Estimates for ideal, clean interfaces

crystal	theory	remark	result
anti-anatase-type Mo2N(001) covered by Zr(0001)	ML-estimated r2SCAN+rVV10	this method has passed no lab check, and failed one on pairs that react	ideal work of separation (W_sep) 4.3 J/m2
F-43m LiAlGe(110)/F-43m AlSb(100) stack	ML-estimated r2SCAN+rVV10	-	separation work 0.99 J/m2